Estimates for ideal, clean interfaces

ML-estimated r²SCAN+rVV10 predicts that P63/mcm Hf5Si3(10-10) on Fm-3m Rb2S(110) (remark: this method failed a lab check: work of separation) has a work per unit area to separate the interface into two free surfaces of 1.22 J/m2.
ML-estimated r²SCAN+rVV10 gives the cubic LuRh2 (111)/B2 LiTl (100) interface a work per unit area to separate the interface into two free surfaces of 2.37 J/m2.
ML-estimated r²SCAN+rVV10 predicts that Pnma Sb2S3(100) on P63mc PbI2(0001) [4H polytype] has a work per unit area to separate the interface into two free surfaces of 0.16 J/m2.
ML-estimated r²SCAN+rVV10 gives Pnma Ir2Si(010) on Fm-3m Rh2P(110) a work per unit area to separate the interface into two free surfaces of 3.85 J/m2.
ML-estimated r²SCAN+rVV10 predicts that the tetragonal Ba2Nb5O9 (001)/body-centered cubic Na (100) interface has a work per unit area to separate the interface into two free surfaces of 1.34 J/m2.
ML-estimated r²SCAN+rVV10 predicts that the hexagonal WS2 (0001)/rhombohedral KSmS2 (0001) interface has a work per unit area to separate the interface into two free surfaces of 0.23 J/m2.
ML-estimated r²SCAN+rVV10 predicts that the CsCl-type HoMg (100)/grossite CaAl4O7 (11-1) interface (remark: this method failed a lab check: work of separation) has a work per unit area to separate the interface into two free surfaces of 2.81 J/m2.
ML-estimated r²SCAN+rVV10 gives the orthorhombic K2SO4 (100)/cubic ZnGa2O4 (111) interface a work per unit area to separate the interface into two free surfaces of 1.42 J/m2.
ML-estimated r²SCAN+rVV10 gives the TaN (10-10) [P-6m2]/tetragonal TiAlN2 (001) [rock salt (100)] interface a work per unit area to separate the interface into two free surfaces of 4.14 J/m2.
ML-estimated r²SCAN+rVV10 gives the tetragonal NbPd3 (112)/cubic CdF2 (110) interface (remark: this method failed a lab check: work of separation) a work per unit area to separate the interface into two free surfaces of 1.77 J/m2.
ML-estimated r²SCAN+rVV10 gives the tetragonal Ba2SnO4 (001)/rhombohedral Ba2PCl (10-14) interface a work per unit area to separate the interface into two free surfaces of 0.57 J/m2.
ML-estimated r²SCAN+rVV10 gives RuAl (110) bonded to YVO4 (110) (remark: this method failed a lab check: a work of adhesion's change between two substrates) a reversible work per unit area to separate the interface into two free surfaces of 1.06 J/m2.
ML-estimated r²SCAN+rVV10 predicts that Fm-3m PbTe(100) on P-3m1 Pr2O3(0001) has a work per unit area to separate the interface into two free surfaces of 0.6 J/m2.
ML-estimated r²SCAN+rVV10 predicts that Pm-3m TaIr3(111) on Pm-3m HfIr3(100) has a work per unit area to separate the interface into two free surfaces of 5.63 J/m2.
ML-estimated r²SCAN+rVV10 predicts that the hexagonal Ti (0001)/hexagonal Pd2Ge (11-21) interface has a work per unit area to separate the interface into two free surfaces of 4.14 J/m2.
ML-estimated r²SCAN+rVV10 gives the orthorhombic PtGe2 (110)/cubic BaF2 (110) interface (remark: this method failed a lab check: work of separation) a work per unit area to separate the interface into two free surfaces of 0.42 J/m2.
ML-estimated r²SCAN+rVV10 gives Fm-3m Co2FeAl(110) on Pnma SrZnO2(100) (remark: this method failed a lab check: work of separation) a work per unit area to separate the interface into two free surfaces of 1.58 J/m2.
ML-estimated r²SCAN+rVV10 predicts that the orthorhombic Ni2Si (101)/Mn5Si3-type Y5Si3 (0001) interface has a work per unit area to separate the interface into two free surfaces of 3.1 J/m2.
ML-estimated r²SCAN+rVV10 gives the orthorhombic Ir2Si (100)/tetragonal ZrAl3 (001) interface a work per unit area to separate the interface into two free surfaces of 5.28 J/m2.
ML-estimated r²SCAN+rVV10 predicts that Fm-3m LiH(100) on Cmcm AgCuS(010) has a work per unit area to separate the interface into two free surfaces of 0.35 J/m2.
ML-estimated r²SCAN+rVV10 gives the zircon-type ZrSiO4 (110)/cubic RbHgF3 (100) interface a work per unit area to separate the interface into two free surfaces of 1.74 J/m2.
ML-estimated r²SCAN+rVV10 gives the cubic TiN (100)/cubic KBr (100) interface (remark: this method failed a lab check: work of separation) a work per unit area to separate the interface into two free surfaces of 0.33 J/m2.
ML-estimated r²SCAN+rVV10 gives the H-phase Ti2AlN (10-10)/hexagonal Hf (10-10) interface a work per unit area to separate the interface into two free surfaces of 2.8 J/m2.
ML-estimated r²SCAN+rVV10 predicts that the B2 NdHg (111)/orthorhombic WTe2 (001) interface has a work per unit area to separate the interface into two free surfaces of 1.16 J/m2.